Surrogate-model predictions

We ran ML-estimated HSE06 on an interstitial K atom next to Te at a site normally held by O in α-quartz SiO2 [P3221] and found that its binding energy (Fermi level at the valence band's top) is -1.32 eV. When a complex of Lu substituting for Si and substitutional Zr on the Si sublattice in β-Si3N4 is calculated with surrogate HSE06, the pair binding energy (Lu_Si(-1) + Zr_Si(0) → Lu_Si–Zr_Si(-1)) is 0.02 eV. We ran estimated HSE06 on F on O's site next to interstitial vanadium (V, which isn't a vacancy) in rutile GeO2 [P42/mnm] and found that its Eb (energy released on pairing) for EF = Ev + Eg/2 is -0.66 eV. When magnesium substituting for scandium paired with tin at a scandium site in cubic Sc2O3 [Ia-3] is calculated with surrogate HSE06, the E_B (neutral) is 4.47 eV. When the nearest-neighbour pair of the As monovacancy and one Hf atom in place of a host Ga atom in zinc-blende GaAs is calculated with ML-predicted HSE06, the neutral binding energy is 1.59 eV. When a complex of S in place of one O atom and substitutional Ta on the Hf sublattice in HfZrO4 [Pc] (an ordered alloy) is calculated with ML-predicted HSE06, the binding energy of the pair in charge state 0 is 0.42 eV. We ran surrogate HSE06 on the Hf_Al-N_i complex in corundum (Al2O3) and found that its fixed-charge binding energy for Hf_Al(+1) + N_i(-1) → Hf_Al–N_i(0) is 1.5 eV. When the F_O-Hf_Zn complex in crystalline InGaZnO4, with Ga and Zn ordered in rows is calculated with ML-estimated HSE06, the neutral binding energy is -0.69 eV. We ran ML-predicted HSE06 on zirconium at a hafnium site beside a Nb_Hf substitution in HfO2 [Pca21] and found that its binding energy of the neutral pair is 0.03 eV. We ran estimated HSE06 on a nearest-neighbor pair of an O atom occupying a Si site and B at a C site in 4H-SiC and found that its stabilization energy of the pair in B_C(-1) + O_Si(+2) → B_C–O_Si(+1) is 2.93 eV. When the La-on-Si substitution directly beside the Ge-on-Si substitution in ZrSiO4 [I41/amd] is calculated with ML-HSE06, the defect-pair binding energy for Ge_Si(0) + La_Si(+1) → Ge_Si–La_Si(+1) is 0.15 eV. When a vacancy of Zr next to interstitial Co in monoclinic ZrO2 is calculated with ML-estimated HSE06, the energy released by the reaction v_Zr(-4) + Co_i(+1) → v_Zr–Co_i(-3) is 2.56 eV. We ran ML-HSE06 on the 1NN complex of Sb occupying one Ge site with the Mn_i defect in germanium and found that its binding energy for Sb_Ge(+1) + Mn_i(+1) → Sb_Ge–Mn_i(+2) is -0.14 eV. When zinc on the boron site paired with a V_N vacancy in h-BN [P63/mmc] is calculated with ML-predicted HSE06, the binding energy (positive if they attract) (Zn_B(0) + v_N(+1) → Zn_B–v_N(+1)) is 3.31 eV. When one W atom in place of a host Al atom directly beside the Te_N substitutional defect in wurtzite AlN [P63mc] is calculated with ML-predicted HSE06, the fixed-charge binding energy (q = -1) is 2.36 eV. When a complex of selenium at a silicon site and a manganese atom at an interstitial site in silicon is calculated with ML-HSE06, the binding energy (positive if they attract) (between neutral defects) is 1.05 eV. When substitutional Cd on the Si site next to substitutional Lu on the Si site in orthorhombic Si2N2O is calculated with surrogate HSE06, the binding energy (positive if they attract) (Cd_Si(0) + Lu_Si(+1) → Cd_Si–Lu_Si(+1)) is 1.06 eV. We ran estimated HSE06 on a single As atom replacing N as a nearest neighbour of Hf substituting for Ga in wurtzite GaN and found that its reaction energy gain for As_N(0) + Hf_Ga(+1) → As_N–Hf_Ga(+1) is -0.17 eV. When substitutional Al on the Zn site and the Ge_Zn substitutional defect on neighbouring sites in wurtzite ZnO [P63mc] is calculated with ML-estimated HSE06, the binding energy (positive if they attract) (Fermi level at the valence band's top) is -0.97 eV. We ran ML-predicted HSE06 on In on the Sn site paired with a Ti_Sn substitution in tetragonal rutile SnO2 and found that its binding energy (positive if they attract) (In_Sn(0) + Ti_Sn(+1) → In_Sn–Ti_Sn(+1)) is 0.62 eV. We ran surrogate HSE06 on K at a site normally held by Ti next to the Na_Ti substitutional defect in rutile (TiO2) and found that its binding energy (positive if they attract) (Fermi level at the host's own trapped hole's level) is 1.21 eV. We ran ML-estimated HSE06 on one B atom in place of a host C atom with Fe occupying one C site as its nearest neighbour in C [Fd-3m] and found that its binding energy of the pair in charge state -1 is -0.16 eV. When the La_Mg-P_Mg complex in rock-salt MgO is calculated with ML-predicted HSE06, the binding energy (positive if they attract) (Fermi level at mid-gap) is 0.04 eV. We ran ML-HSE06 on a F interstitial paired with an extra, interstitial Fe atom in SiGe, ordered as zinc blende (the real alloy is random) and found that its binding energy (Fermi level at the valence band's top) is -0.01 eV. We ran estimated HSE06 on N on Se's site next to Re on W's site in bulk 2H-WSe2 and found that its Fermi-level-dependent binding energy at the valence band's top is 0.07 eV. We ran estimated HSE06 on a complex of B at a Ga site and Ge on the Ga site in β-Ga2O3 [C2/m] and found that its binding energy (attraction positive) for B_Ga(0) + Ge_Ga(+1) → B_Ga–Ge_Ga(+1) is 0.08 eV. We ran ML-HSE06 on the Re_B substitutional defect and an empty As lattice site on neighbouring sites in cubic BAs [F-43m] and found that its binding energy (positive if they attract) (Fermi level at the conduction band's bottom) is 2.79 eV. We ran ML-predicted HSE06 on Te on O's site next to Zr on In's site in bixbyite In2O3 and found that its neutral-state association energy is 0.04 eV. We ran ML-predicted HSE06 on Mg substituting for In and Hf substituting for In side by side in CuAu-I ordered InGaAs2 [P-4m2] (an ordered alloy) and found that its binding energy (positive if they attract) (Hf_In(+1) + Mg_In(-1) → Hf_In–Mg_In(0)) is 0.26 eV. When a nearest-neighbor pair of an Y_La substitution and Cl replacing an O atom in hexagonal La2O3 [P-3m1] is calculated with surrogate HSE06, the binding energy in the neutral charge state is 0.4 eV.